Sc₄Rh₃Ni [Pmm2] / ML-DFT (r2SCAN) / reflectance (650 nm): 58.1 %
RhPd₃Si₂ [Pn3̄m] / ML-DFT (r2SCAN) / reflectance (650 nm): 54.1 %
Y14Ge22Ir3Rh21Au [Amm2] / ML-DFT (r2SCAN) / reflectance (650 nm): 50.7 %
SrNb₃S₆ [P6₃/mcm] / ML-DFT (r2SCAN) / reflectance (650 nm): 32.0 %
BaCa₄MgCo₈Cu₈ [F4̄3m] / ML-DFT (r2SCAN) / reflectance (650 nm): 59.0 %
Zn₄PdRh₃ [R3̄m] / ML-DFT (r2SCAN) / reflectance (650 nm): 53.1 %
LaYPd2Ge4 [Immm] / ML-DFT (r2SCAN) / reflectance (650 nm): 49.9 %
Ca₁₂Zn₅In [Immm] / ML-DFT (r2SCAN) / reflectance (650 nm): 70.0 %
Ti5AlP3 [P63/mcm] / ML-DFT (r2SCAN) / reflectance (650 nm): 57.2 %
Y₂Mg₅Sc₃Rh₅ [Imma] / ML-DFT (r2SCAN) / reflectance (650 nm): 57.1 %
YZr₂Cr [P4/mmm] / ML-DFT (r2SCAN) / reflectance (650 nm): 55.2 %
Ba₄Cu₃In [Pmm2] / ML-DFT (r2SCAN) / reflectance (650 nm): 55.2 %
MgCu₄Pt₂Rh [I4/mcm] / ML-DFT (r2SCAN) / reflectance (650 nm): 62.9 %
CaPd2GaGe [P4/nmm] / ML-DFT (r2SCAN) / reflectance (650 nm): 73.5 %
Y₂Sc₃Mn₂ [Cmmm] / ML-DFT (r2SCAN) / reflectance (650 nm): 52.1 %
Ti₃Ir₂Cu [Cmmm] / ML-DFT (r2SCAN) / reflectance (650 nm): 55.2 %